Properties predicted by machine learning for possibly hypothetical materials.

With ML-DFT (r2SCAN), we obtain for La2B (P-3m1) a formation energy from the elements of -0.1 eV atom⁻¹.

With ML-DFT (r2SCAN), we obtain for MnCuAu (Pmm2) a formation energy from the elements of -0.2 eV atom⁻¹.

With ML-DFT (r2SCAN), we obtain for YIn2Rh (Cmcm) a formation energy from the elements of -0.7 eV atom⁻¹.

With ML-r2SCAN+rVV10, we obtain for CaGeO(TeO3)2 (C2) a formation energy from the elements of -1.7 eV atom⁻¹.

Calculations on Ca2Rh2Sn3 (C2/m) with ML-DFT (r2SCAN) yield a formation energy from the elements of -0.7 eV atom⁻¹.

With ML-DFT (r2SCAN), we obtain for BaMg4AlSiAg3 (R-3m) a formation energy from the elements of -0.2 eV atom⁻¹.

With ML-DFT (r2SCAN), we obtain for NbPt (P4/mmm) a formation energy from the elements of -0.7 eV atom⁻¹.

With ML-r2SCAN+rVV10, we obtain for AsBi3 (P-3) a formation energy from the elements of 0.0 eV atom⁻¹.

With ML-DFT (r2SCAN), we obtain for NiAuSi2 (P-3m1) a formation energy from the elements of -0.2 eV atom⁻¹.

Calculations on Sr5InGa5 (P-6m2) with ML-DFT (r2SCAN) yield a formation energy from the elements of -0.5 eV atom⁻¹.

Calculations on CsGa2F6 (Fd-3m) with ML-DFT (r2SCAN) yield a formation energy from the elements of -2.8 eV atom⁻¹.

Calculations on K2TcBr2Cl4 (C2/m) with ML-r2SCAN+rVV10 yield a formation energy from the elements of -1.6 eV atom⁻¹.

Calculations on K2PbP4O12 (I-42m) with ML-DFT (r2SCAN) yield a formation energy from the elements of -2.3 eV atom⁻¹.

Calculations on Y7Sc14Te4Rh6S2 (Fmm2) with ML-DFT (r2SCAN) yield a formation energy from the elements of -1.1 eV atom⁻¹.

Calculations on Li2SiSe3 (P2_1/c) with ML-hybrid DFT (HSE06) yield a formation energy from the elements of -1.0 eV atom⁻¹.

With ML-DFT (r2SCAN), we obtain for MnRh3Al4 (Pmmm) a formation energy from the elements of -0.9 eV atom⁻¹.